Rough figures, taken from calculations and perturbed at random

Within approximate r2SCAN, Co in interstitial configuration, q = 0 in Hf0.5Zr0.5O2 in hafnia's polar orthorhombic form, with Hf and Zr in alternate (001) planes (unpaired electrons: 1) is found to have a migration barrier (along [1 0 0]) of 1.38 eV.
Within approximate HSE06, P on Si's site in zircon, ZrSiO4 (remark: some electrons of P_Si(-3) may be the host's own) is found to have a transition level above valence band (-1/-3) of 6.09 eV.
Within approximate HSE06, a complex of Ti replacing a Si atom and a H atom at an interstitial site in beta-Si3N4 (remark: some electrons of Ti_Si–H_i(-3) may be the host's own) is found to have a E(-2/-3) − E_VBM of 5.17 eV.
Within approximate HSE06, a single Ga atom replacing Si and one Mg atom in place of a host Si atom side by side in low quartz (SiO2) (remark: Ga_Si–Mg_Si(-3) may not be converged) is found to have a -2/-3 thermodynamic level below the CBM of 3.06 eV.
Substitutional Ti on the Ga site immediately neighbouring the Hf-on-Ga substitution in beta-Ga2O3 [C2/m] was studied in approximate HSE06, where its thermodynamic charge transition level (+2/+1) from the valence band equals 3.35 eV.
Within approximate HSE06, a C atom occupying a Si site next to a vacancy on the Si site in SiGe, ordered as zinc blende (the real alloy is random) (remark: C_Si–v_Si(-2) can rearrange into a lower defect; C_Si–v_Si(-3) can rearrange into a lower defect; C_Si–v_Si can rearrange into a lower defect; at or just beyond a band edge in HSE06) is found to have a thermodynamic charge transition level (-2/-3) from the valence band of 1.61 eV.
A Sr atom occupying a Hf site beside S on the O site in monoclinic HfO2 [P21/c] was studied in approximate HSE06, where its binding energy of the complex formed via S_O(0) + Sr_Hf(-2) → S_O–Sr_Hf(-2) equals 0.63 eV.
Within approximate HSE06, P substituting for Si directly beside a single B atom replacing Si in HfSiO4 [I41/amd] is found to have a complex binding energy, B_Si(-1) + P_Si(-1) → B_Si–P_Si(-2) of -0.12 eV.
The +2 state of Mg in interstitial configuration in MoS2 (bulk 2H) was studied in approximate r2SCAN, where its kinetic barrier to long-range diffusion (within the (0 0 1) plane) equals 0.69 eV.
Mg replacing a Ga atom paired with a Zn_Ga substitution in zinc-blende GaAs [F-43m] was studied in approximate HSE06, where its binding energy (positive if they attract) (Mg_Ga(-1) + Zn_Ga(-1) → Mg_Ga–Zn_Ga(-2)) equals -0.25 eV.
Within approximate HSE06, Au on Si's site next to Se on Si's site in diamond cubic Si [Fd-3m] is found to have a binding energy (positive if they attract) (between neutral defects) of 2.23 eV.
Within approximate HSE06, a complex of a carbon atom occupying a nitrogen site and a P_Si substitution in sinoite (Si2N2O) is found to have a 0/-2 level, VBM-referenced of 5.71 eV.
Be on B's site next to Si on As's site in cubic BAs was studied in approximate HSE06, where its binding energy evaluated at the valence band's top equals 0.08 eV.
Aluminum on the titanium site paired with a scandium atom occupying a titanium site in tetragonal SrTiO3 [I4/mcm] was studied in approximate HSE06 (remark: sensitive to the host's soft mode; the perfect host can distort, which the reference lacks), where its binding energy evaluated at the conduction band's bottom equals -0.19 eV.
Sc on the Zr site beside a C_O substitution in baddeleyite (ZrO2) was studied in approximate HSE06, where its binding energy for C_O(-2) + Sc_Zr(-1) → C_O–Sc_Zr(-3) equals -0.37 eV.
Within approximate HSE06, Be at a site normally held by B as a nearest neighbour of the Be-on-B substitution in h-BN [P63/mmc] is found to have a 0/-1 level relative to the VBM of 1.47 eV.
An empty Ga lattice site as a nearest neighbour of Be occupying one Ga site in CuAu-I ordered InGaAs2 (an ordered alloy) was studied in approximate HSE06 (remark: Be_Ga–v_Ga can rearrange into a lower defect; v_Ga can rearrange into a lower defect), where its binding energy (positive if they attract) (Be_Ga(-1) + v_Ga(-1) → Be_Ga–v_Ga(-2)) equals 0.06 eV.
One Si atom in place of a host Al atom immediately neighbouring C on the O sublattice in α-Al2O3 was studied in approximate HSE06 (remark: the host may rearrange around C_O–Si_Al(+7); C_O–Si_Al(+7) may not be converged; C_O(+6) may not be converged), where its reaction energy gain for C_O(+6) + Si_Al(+1) → C_O–Si_Al(+7) equals -2.02 eV.
Within approximate r2SCAN, interstitial La atoms with charge +3 in BeO (wurtzite) is found to have a hopping barrier for long-range diffusion (in all three dimensions) of 2.7 eV.
Within approximate HSE06, Al at a site normally held by Zn with a vacancy left by a missing Zn atom as its nearest neighbour in zinc-blende ZnTe is found to have a binding energy of the -1 complex of 0.68 eV.
Within approximate HSE06, a F_O substitution paired with Si at a Ge site in quartz-type GeO2 is found to have a binding energy (positive if they attract) (F_O(+1) + Si_Ge(0) → F_O–Si_Ge(+1)) of -0.04 eV.
Na on the Zn site next to the Zn vacancy in zinc-blende ZnS [F-43m] was studied in approximate HSE06 (remark: Na_Zn–v_Zn can rearrange into a lower defect), where its binding energy (positive if they attract) (Na_Zn(-1) + v_Zn(0) → Na_Zn–v_Zn(-1)) equals 1.02 eV.
Within approximate r2SCAN, interstitial Pt atoms, q = +2 in SnO2 (rutile) is found to have a migration barrier (along [0 0 1]) of 1.22 eV.
Within approximate HSE06, a N_O substitution beside a Mg_Ti substitution in anatase TiO2 is found to have a thermodynamic 0/-3 level above the valence band of 2.49 eV.